Output of a DFT surrogate for known or invented materials (not first-principles results):

| crystal | symmetry | theory | maximum ρλ over the transport axes [×10⁻¹⁶ Ω m²] |
|---|---|---|---|
| Ba3GaPt | P21/m | ML-r2SCAN+rVV10 | 58 |
| Ba3Ca4Ga4 | Immm | ML-r2SCAN meta-GGA | 60 |
| Hf8N5 | R-3m | ML-r2SCAN meta-GGA | 22.2 |
| ZnFe4Ni3 | P-6m2 | ML-r2SCAN meta-GGA | 12.2 |
| Zr4Mo3Zn | Pmmm | ML-r2SCAN meta-GGA | 14.5 |
| Mg4PdY3 | P4/mmm | ML-r2SCAN meta-GGA | 24.3 |
| In3Ti5 | Fmmm | ML-r2SCAN meta-GGA | 41.8 |
| Ag2InSe3 | Cc | ML-r2SCAN meta-GGA | 41.8 |
| Mg6Pd5Zn | Immm | ML-r2SCAN meta-GGA | 11.8 |
| Ag2Cl5Co | Pbam | ML-r2SCAN+U+rVV10 | 116 |
| Co4LaTh | F222 | ML-r2SCAN meta-GGA | 52 |
| CaCoSi | Pnma | ML-r2SCAN meta-GGA | 40.2 |
| Mn4Fe7Ge9S3 | P31m | ML-r2SCAN meta-GGA | 67 |
| BiPd4Sb3 | Pmm2 | ML-r2SCAN meta-GGA | 13.8 |
| Pd13Cd5 | C2/m | ML-r2SCAN meta-GGA | 20.3 |
| CaLa3Pd4 | I4/mmm | ML-r2SCAN meta-GGA | 15.2 |
| HfRuIr2 | P4/mmm | ML-r2SCAN meta-GGA | 6.9 |
| Ca2Nb8W | C2/m | ML-r2SCAN meta-GGA | 21.9 |
| HfRhSc4Zn2 | R-3m | ML-r2SCAN meta-GGA | 20.6 |
| Bi3Co2Pt10Sc7 | P21/c | ML-r2SCAN meta-GGA | 58 |
| C2Ga3GeIr6Sc2 | P4/mbm | ML-r2SCAN meta-GGA | 31.7 |
| Al6MnRu5 | Cmmm | ML-r2SCAN meta-GGA | 22.3 |
| Y2Bi10Pd20Pt | P321 | ML-r2SCAN meta-GGA | 32.4 |
| Mg3Rh2Y3Zn | P-62m | ML-r2SCAN meta-GGA | 27.7 |